These calculated values have been blurred a little, so none is exact

wurtzite GaN, C_Ga-V_N pair by approximate HSE06 (remark: C_Ga–v_N can rearrange into a lower defect) => binding energy with the Fermi level at the conduction band's bottom 1.43 eV
zinc-blende ZnTe, vacancy left by a missing Zn atom immediately neighbouring a single H interstitial by approximate HSE06 => pair binding energy at total charge -1 1.35 eV
rhombohedral LaAlO3 (R-3c), N at an O site paired with a vacant Al site by approximate HSE06 => thermodynamic charge transition level (+1/-3) from the valence band 2.13 eV
anatase TiO2 (I41/amd), H_i defect and the Y-on-Ti substitution on neighbouring sites by approximate HSE06 => energy lowering upon pairing, Y_Ti(0) + H_i(+1) → Y_Ti–H_i(+1) 0.55 eV